Machine-learning estimates, not calculations

{"formula": "W2B (001)/Tb (10-10) junction", "xc": "surrogate r2SCAN+rVV10", "ideal work of separation [J/m2]": 4.08}
{"formula": "Fm-3m Ca(100) on P6/mmm NbAu2(10-10)", "xc": "surrogate r2SCAN+rVV10", "ideal work of separation [J/m2]": 2.96}
{"formula": "Mo2N (101)/PbSe (100) junction", "xc": "surrogate r2SCAN+rVV10", "remark": "this method failed a lab check: work of separation", "ideal work of separation [J/m2]": 2.57}
{"formula": "Pm-3m Pd3Sn(100) on I-42m Cu2HgSiTe4(001)", "xc": "surrogate r2SCAN+rVV10", "remark": "this method failed a lab check: work of separation", "ideal work of separation [J/m2]": 1.76}
{"formula": "Ru (0001) bonded to SiC (11−20) (4H type)", "xc": "surrogate r2SCAN+rVV10", "remark": "this method failed its lab check", "ideal work of separation [J/m2]": 4.11}
{"formula": "NbGa3 (001)/NbP (001) junction", "xc": "surrogate r2SCAN+rVV10", "ideal work of separation [J/m2]": 3.88}
{"formula": "hexagonal C (0001)/Ti3B4 (001) junction", "xc": "surrogate r2SCAN+rVV10", "ideal work of separation [J/m2]": 1.81}
{"formula": "Cu (110)/BaTe (100) junction", "xc": "surrogate r2SCAN+rVV10", "remark": "this method failed a lab check: work of separation", "ideal work of separation [J/m2]": 1.04}
{"formula": "Cr3Si (100)/FePd (101) junction", "xc": "surrogate r2SCAN+rVV10", "ideal work of separation [J/m2]": 4.03}
{"formula": "Ba3W2O9 (01-12)/TiNiSn (110) junction", "xc": "surrogate r2SCAN+rVV10", "ideal work of separation [J/m2]": 1.23}
{"formula": "P-3m1 Ni2In3(01-11) on Fd-3m Ge(100)", "xc": "surrogate r2SCAN+rVV10", "remark": "this method failed a lab check: work of separation", "ideal work of separation [J/m2]": 1.88}
{"formula": "PrHg (110)/MoP (10-11) junction", "xc": "surrogate r2SCAN+rVV10", "ideal work of separation [J/m2]": 2.73}
{"formula": "MnPt (001)/BaS (100) junction", "xc": "surrogate r2SCAN+rVV10", "remark": "this method failed a lab check: work of separation", "ideal work of separation [J/m2]": 1.04}
{"formula": "Ta2B (211)/CsF (100) junction", "xc": "surrogate r2SCAN+rVV10", "remark": "this method failed a lab check: work of separation", "ideal work of separation [J/m2]": 0.81}
{"formula": "Cr (110) bonded to rhombohedral MoB2-structured MoB2 (01−12)", "xc": "surrogate r2SCAN+rVV10", "remark": "this method has passed no lab check, and failed one on pairs that react", "ideal work of separation [J/m2]": 4.1}
{"formula": "Pm-3m ScAl3(111) on Fm-3m Ag(110)", "xc": "surrogate r2SCAN+rVV10", "ideal work of separation [J/m2]": 2.05}